Estimated by a model fitted to DFT

Calculations on monoclinic ZrSe₃(101) covered by cubic GaAs(100) with estimated r2SCAN+rVV10 yield a work of separation of 0.85 J m-2. Calculations on R-3m CdCl2(0001) on Pnma SrIn2O4(100) with estimated r2SCAN+rVV10 yield a work of separation of 0.34 J m-2. With estimated r2SCAN+rVV10, we obtain for orthorhombic Pd₃Te₂(010) covered by cubic MgPd(110) a work of separation of 1.96 J m-2. Calculations on cubic NbN(100) covered by cubic LuMg(110) with estimated r2SCAN+rVV10 yield a work of separation of 2.91 J m-2. With estimated r2SCAN+rVV10, we obtain for Ca(001) on LiGaO2(010) (β-NaFeO2 structure) (remark: this method failed a lab check: a work of adhesion's change between two substrates) a work of separation of 2.1 J m-2. Calculations on CrSi2-type NbGe₂(0001) covered by CaF2-type NiSi₂(111) with estimated r2SCAN+rVV10 yield a work of separation of 2.4 J m-2. With estimated r2SCAN+rVV10, we obtain for P63/mmc La(0001) on R-3 ScCl3(0001) (remark: this method failed a lab check: work of separation) a work of separation of 0.71 J m-2. Calculations on fcc Cu(111) covered by hexagonal Ru₂B₃(101̄1) with estimated r2SCAN+rVV10 yield a work of separation of 3.68 J m-2. With estimated r2SCAN+rVV10, we obtain for the Pb(111)/N-terminated tungsten carbide-type TaN(101̄2) interface (remark: this method has passed no lab check, and failed one on pairs that react) a work of separation of 0.98 J m-2. With estimated r2SCAN+rVV10, we obtain for Fd-3m TiW(110) [bcc (110)] on I-4 Ti3Ge(110) a work of separation of 3.82 J m-2. With estimated r2SCAN+rVV10, we obtain for hexagonal ZnO(101̄0) covered by cubic perovskite SrMnO₃(111) a work of separation of 1.57 J m-2. With estimated r2SCAN+rVV10, we obtain for orthorhombic SrCaSi(100) covered by body-centered cubic Li(110) (remark: this method failed a lab check: work of separation) a work of separation of 0.9 J m-2.